Surrogate-model predictions

{"formula": "m-hafnia", "case": "Ti–H complex (Ti_Hf–Hᵢ)", "xc": "ML-predicted HSE06 hybrid DFT", "complex binding energy (energy released on pairing) for neutral defects [eV]": 2.28}
{"formula": "m-zirconium dioxide", "case": "As–Ti complex (As_O–Ti_Zr)", "xc": "surrogate HSE06 hybrid DFT", "remark": "shallow levels aren't counted", "(+1/−1) level's depth below the conduction band minimum [eV]": 2.66}